Estimates for ideal, clean interfaces

Calculations on Ti(0001) (P6₃/mmc) deposited on Nb₄AlC₃(0001) (P6₃/mmc) with surrogate r2SCAN+rVV10 yield a work of separation W_sep of 4.57 J/m².
With surrogate r2SCAN+rVV10, we obtain for La(0001) (P6₃/mmc) deposited on Cu₂CdSiS₄(010) (Pmn2₁) (remark: this method failed a lab check: work of separation) a work of separation W_sep of 1.44 J/m².
With surrogate r2SCAN+rVV10, we obtain for TaB(001) (Cmcm) deposited on Au(100) (Fm-3m) a work of separation W_sep of 3.38 J/m².
With surrogate r2SCAN+rVV10, we obtain for P-3m1 Zr5Te6(11-20) on Pm-3m LaPb3(100) a work of separation W_sep of 1.56 J/m².